compound	space group	method	energy by which FM order is favored over the best competing order [meV per magnetic atom]
UGeO4	I41/a	ML-r2SCAN+U	-3